Surrogate-model predictions

With estimated HSE06, we obtain for a complex of P substituting for Hf and Cr in an interstitial position in baddeleyite-type HfO2 (remark: shallow levels aren't counted) an ε(-2/-1) − E_v of 4.74 eV.

Calculations on Ti on B's site next to Zn on B's site in BN in F-43m with ML-estimated HSE06 (remark: shallow levels aren't counted) yield an ε(-1/0) − E_v of 4.59 eV.

Calculations on a complex of In substituting for Zn and a Se-site vacancy in ZnSe with ML-HSE06 yield a complex binding energy (In_Zn^{•} + V_Se′′ -> (In_Zn–V_Se)′, isolated defects minus complex) of 1.55 eV.

Calculations on a complex of O on the Si site and a Si-site vacancy in Si2N2O in Cmc2_1 with surrogate HSE06 (remark: shallow levels aren't counted) yield an ε(0/+1) − E_v of 1.72 eV.

Calculations on diffusion of the Mn_Si-V_Si complex in orthorhombic NiSi in Pnma with estimated r2SCAN yield a migration barrier of 1.75 eV.

Calculations on Ga on Be's site next to Sr on Be's site in wurtzite BeO in P63mc with surrogate HSE06 yield a complex binding energy (Ga_Be^{•} + Sr_Be^{×} -> (Ga_Be–Sr_Be)^{•}, isolated defects minus complex) of 0.07 eV.

Calculations on diffusion of the H_Si-V_Si complex in 3C-SiC in F-43m (1- charge state) with surrogate HSE06 yield a migration barrier of 4.4 eV.

Calculations on a complex of Ga on the N site and Mn substituting for Ga in GaN with estimated HSE06 (remark: shallow levels aren't counted) yield an ε(+2/+3) − E_v of 0.93 eV.

Calculations on Mn migration by the interstitial mechanism in HfZrO4 in Pc (ordered ferroelectric, charge +3) with estimated r2SCAN yield a migration barrier of 2.19 eV.

With ML-predicted HSE06, we obtain for a complex of N substituting for O and N substituting for O in bixbyite Y2O3 (remark: shallow levels aren't counted) an ε(-2/0) − E_v of 3.04 eV.

With estimated HSE06, we obtain for Ga on Zn's site next to I on O's site in wurtzite ZnO in P63mc a complex binding energy (neutral pair from neutral constituents, isolated defects minus complex) of -0.68 eV.

With estimated HSE06, we obtain for a complex of La substituting for Zr and Li in an interstitial position in monoclinic ZrO2 in P2_1/c a complex binding energy (La_Zr′ + Li_i^{×} -> (La_Zr–Li_i)′, isolated defects minus complex) of 0.21 eV.

With ML-predicted HSE06, we obtain for Cl on C's site next to P on C's site in C in Fd-3m a complex binding energy (Fermi level at the conduction band minimum, isolated defects minus complex) of 3.8 eV.

With ML-predicted HSE06, we obtain for a complex of P substituting for O and Ni in an interstitial position in α-Al2O3 in R-3c a complex binding energy (neutral pair from neutral constituents, isolated defects minus complex) of 2.25 eV.

With surrogate HSE06, we obtain for a complex of C substituting for Si and Re substituting for Si in quartz (SiO2) in P3_221 (remark: shallow levels aren't counted) an E_c − ε(+2/+3) of 7.03 eV.

Calculations on Ag on Si's site next to interstitial Si in diamond cubic Si in Fd-3m with surrogate HSE06 (remark: shallow levels aren't counted) yield an E_c − ε(0/+1) of 0.47 eV.

Calculations on diffusion of the Se_O-V_O complex in bixbyite Sc2O3 in Ia-3 (neutral charge state) with ML-estimated r2SCAN yield a migration barrier of 3.13 eV.

Calculations on Mo on Al's site next to a vacancy of O in rhombohedral LaAlO3 in R-3c with ML-estimated HSE06 yield a complex binding energy (Fermi level in the middle of the gap, isolated defects minus complex) of -0.23 eV.

Calculations on Mg on La's site next to Si on La's site in hexagonal La2O3 in P-3m1 with ML-predicted HSE06 (remark: shallow levels aren't counted) yield an ε(0/+2) − E_v of 0.83 eV.

With estimated HSE06, we obtain for a complex of C substituting for O and H in an interstitial position in rutile (TiO2) (remark: shallow levels aren't counted) an ε(+5/+7) − E_v of 1.98 eV.

With ML-estimated HSE06, we obtain for a complex of As substituting for Si and Li in an interstitial position in β-Si3N4 a complex binding energy (As_Si′ + Li_i′ -> (As_Si–Li_i)′′, isolated defects minus complex) of 2 eV.

Calculations on a complex of Cd substituting for Cu and In substituting for Cu in cuprite (Cu2O) with ML-HSE06 (remark: shallow levels aren't counted) yield an ε(-1/0) − E_v of 2 eV.

With ML-HSE06, we obtain for O on N's site next to Zr on Al's site in wurtzite AlN in P63mc (remark: shallow levels aren't counted) an ε(-2/-1) − E_v of 5.32 eV.

With ML-predicted HSE06, we obtain for P on Ge's site next to W on Ge's site in zinc-blende SiGe in F-43m (an ordered alloy) a complex binding energy (P_Ge^{•} + W_Ge^{×} + e⁻ -> (P_Ge–W_Ge)^{×}, isolated defects minus complex) of 0.22 eV.

With surrogate HSE06, we obtain for a complex of substitutional Au and F in an interstitial position in Ge (remark: shallow levels aren't counted) an ε(0/+1) − E_v of 0.02 eV.

Calculations on a complex of Ag substituting for Ga and Nb substituting for Ga in GaSb with estimated HSE06 (remark: shallow levels aren't counted) yield an ε(-1/0) − E_v of 0.15 eV.

With ML-predicted r2SCAN, we obtain for N_i migration in InP (3- charge state) a migration barrier of 1.6 eV.

Calculations on a complex of Al substituting for Mg and P substituting for Mg in MgO with ML-estimated HSE06 yield a complex binding energy (Al_Mg^{•} + P_Mg′′ + e⁻ -> (Al_Mg–P_Mg)′′, isolated defects minus complex) of 1.74 eV.

With ML-HSE06, we obtain for a complex of Ni substituting for Zn and Y substituting for Zn in ZnTe a complex binding energy (Ni_Zn′′ + Y_Zn^{•} -> (Ni_Zn–Y_Zn)′, isolated defects minus complex) of 0.63 eV.